Machine-learning estimates, not calculations

Formula  Theory  Remark  Work of separation (WoS) [J/m2]
Li(110) [Im-3m]/MgAu(111) [Pm-3m]  ML-r2SCAN+rVV10  -  2.05
HfSe3(001) [P2_1/m]/GdGaO3(100) [Pnma]  ML-r2SCAN+rVV10  -  0.69
P6/mmm AlB2(10-11) on Pm-3m CsPbF3(110)  ML-r2SCAN+rVV10  this method failed a lab check: work of separation  0.78
Fm-3m InTe(100) on Immm CsO(010)  ML-r2SCAN+rVV10  this method failed a lab check: work of separation  0.49
ThN(100) [Fm-3m]/LiPd(0001) [P-6m2]  ML-r2SCAN+rVV10  -  3.19
YSi2(10-10) [P6/mmm]/NdPt2(110) [Fd-3m]  ML-r2SCAN+rVV10  -  3.21
Zr3AlN(001) [Cmcm]/TaN(10-10) [P-62m]  ML-r2SCAN+rVV10  -  4.07
R-3 ZnTiO3(0001) on P63/mmc BN(0001)  ML-r2SCAN+rVV10  -  0.55
Fd-3m YIr2(110) on Pnma LaGaO3(001)  ML-r2SCAN+rVV10  this method failed a lab check: work of separation  2.53
NdZn(111) [Pm-3m]/V3S(101) [I-42m]  ML-r2SCAN+rVV10  -  2.93
SiO2(110) [I-42d]/Ga2O3(01-12) [R-3c]  ML-r2SCAN+rVV10  -  1.48
ZrIr3(100) [Pm-3m]/AlAs(110) [F-43m]  ML-r2SCAN+rVV10  this method failed a lab check: work of separation  3.56
Ti3AlN(110) [Pm-3m]/SmRh(100) [Pm-3m]  ML-r2SCAN+rVV10  -  4.68
Im-3m Fe(110) on P6/mmm NbB2(11-20)  ML-r2SCAN+rVV10  -  4.52
Nb3S4(10-10) [P6_3/m]/CoSi2(111) [Fm-3m]  ML-r2SCAN+rVV10  -  1.91
Cmce CoGe2(110) on Pm-3m ThTe(111)  ML-r2SCAN+rVV10  -  2.95